rhombohedral Pd₃MgF₆ (No. 166) | ML-HSE06 | electronic part of the relative permittivity (εel): 3.47
orthorhombic Ba₂SrTi₃S₉ (No. 35) | ML-r2SCAN | formation enthalpy: -1.93 eV per atom
rhombohedral Ti₂Pd₉Si (No. 166) | ML-r2SCAN | modulus of rigidity: 73 GPa
zirconium dodecaboride/beryllium telluride (110) interface | ML-r2SCAN | energy per unit interface area: 1.64 J m⁻²